ML estimates for known or invented materials (not first-principles results).

* HfTe<sub>2</sub>Se in P2<sub>1</sub>/m, monoclinic: ML-r2SCAN+D4 bulk modulus 30.1 GPa
* Ga<sub>6</sub>SbAsP<sub>4</sub> in P2<sub>1</sub>, monoclinic: ML-r²SCAN bulk modulus 77 GPa
* Y20Se14S21 in P-3m1: ML-r²SCAN bulk modulus 52 GPa
* Mg<sub>7</sub>Zn<sub>3</sub>SiF<sub>24</sub> in P1, triclinic: ML-r²SCAN bulk modulus 80 GPa
* La9Y3Te4As8 in I4/mmm: ML-r²SCAN bulk modulus 66 GPa
* ZrMn2GeC in R-3m: ML-r²SCAN bulk modulus 129 GPa
* ZrPtGe in Pbam, orthorhombic: ML-r²SCAN bulk modulus 179 GPa
* V<sub>6</sub>(AsO<sub>4</sub>)<sub>4</sub>(OH)<sub>3</sub>F in P1, triclinic: ML-r2SCAN+U bulk modulus 60 GPa
* Sr<sub>2</sub>CrZrO<sub>6</sub> in R-3, rhombohedral: ML-r²SCAN bulk modulus 173 GPa
* Mg<sub>3</sub>Cu<sub>5</sub> in P4/mmm, tetragonal: ML-GGA-PBEsol bulk modulus 90 GPa
* Si<sub>2</sub>SnBHO<sub>8</sub> in Pbcn, orthorhombic: ML-r2SCAN+rVV10 bulk modulus 111 GPa
* LiRh<sub>2</sub>Ga in Fm-3m, cubic: ML-r²SCAN bulk modulus 170 GPa